C16H12O3 (space group P21), substitutional N impurity at the O site by ML-r2SCAN+rVV10 with HSE06 band edges (remark: further charges may be stable) -> transition level above valence band (0/-1) 2.3 eV
a-Ge45Te22Se17Ga16 by ML-r2SCAN with HSE06's shift (remark: a learned potential made the glass; this method failed a lab check) -> predicted Tauc gap 0.6 eV
amorphous Si69Al23B8 oxide by ML-r2SCAN+rVV10 (remark: a learned potential made the glass) -> Young's modulus 69 GPa
AgMgGaTe3 (space group C2221), Te-on-Ga antisite by ML-DFT-HSE06 (remark: further charges may be stable) -> transition level above valence band (+1/0) 0.5 eV
YAl3N4 (space group Cm), Mg on Y's site by ML-DFT-HSE06 (remark: further charges may be stable) -> transition level above valence band (0/-1) 1.0 eV
Sr2CoTaO6 (space group P63), (20-21) surface by ML-DFT-r2SCAN -> ionization energy 4.9 eV
Mg2TiO4 (magnesium orthotitanate) (space group Fd-3m), missing O atom by ML-DFT-HSE06 (remark: further charges may be stable) -> transition level above valence band (+1/0) 3.9 eV
SrScGe (space group I4/mmm) by ML-r2SCAN, quasi-harmonic to first order -> mean linear thermal expansion at 300 K by r2SCAN 13 10⁻⁶/K
CsSnO(CO3) (space group Pca21) by ML-DFT-HSE06 -> predicted band gap 3.2 eV
GaAs1−xPx (x = 0.75)/AlP heterojunction, pseudomorphic on AlP(001) by ML-HSE06 + spin-orbit coupling (remark: this method failed a lab check) -> electron barrier from the first layer into the second -0.6 eV
BaMgTiZrO6 (space group C2/m) by ML-PBE0 (remark: without LO-TO splitting) -> highest zone-center phonon frequency 811 cm-1
Ni2(CH2O2N)(BO3) (space group C2), (10-1) surface by ML-r2SCAN+rVV10 -> ionization energy 5.7 eV